Approximate values from a learned model for materials that may not exist (not simulated directly).

an ML model of a dielectric-dependent hybrid + spin-orbit coupling predicts that the interface of LaAlxSc1−xO3 (x = 0.75) with LaAlxIn1−xO3 (x = 0.25) on a (001) SrSn0.25Ti0.75O3 substrate (remark: this method failed a lab check) has a valence band offset ΔE_v (positive if lower in LaAl0.25In0.75O3) of -0.21 eV.

ML-r2SCAN+rVV10 with HSE06 band edges predicts that Cmcm TiSi2(021) on I4/m Ga2Te5(100), fit 3 (remark: this method failed a lab check) has an n-type SBH of 0.70 eV.